Machine-learning estimates, not calculations

monoclinic HfO2, Sc on Hf's site next to interstitial Mn / ML-HSE06 (remark: shallow levels aren't counted) / thermodynamic charge transition level (+1/0) from the valence band: 3.05 eV
hexagonal La2O3, C_La-Mg_La pair / ML-predicted HSE06 (remark: shallow levels aren't counted) / location of ε(+1/0) above the valence band edge: 0.96 eV
bulk hexagonal BN, Zn on the B sublattice in the first coordination shell of one Mg atom in place of a host B atom / estimated HSE06 (remark: shallow levels aren't counted) / ε(0/-1) above the valence band maximum: 2.11 eV
θ-Al2O3 (C2/m), one Na atom in place of a host Al atom directly beside Ta at a site normally held by Al / ML-HSE06 (remark: shallow levels aren't counted) / 0/-1 thermodynamic level (from VBM): 5.03 eV
wurtzite AlN, complex of Mg substituting for Al and Sr in place of one Al atom / surrogate HSE06 (remark: shallow levels aren't counted) / E(0/-1) − E_VBM: 1.18 eV
monoclinic ZrO2 (P21/c), substitutional W on the Zr site adjacent to F on the O sublattice / estimated HSE06 (remark: shallow levels aren't counted) / -1/-2 charge-state transition energy above the VBM: 5.14 eV
diamond, Li_i defect and a single O atom replacing C on neighbouring sites / ML-predicted HSE06 (remark: shallow levels aren't counted) / ε(+2/+1) − E_V: 0.21 eV
4H-SiC, F on the C site next to a C_i interstitial / ML-HSE06 (remark: shallow levels aren't counted) / +2/+1 ionization level above the VBM: 0.13 eV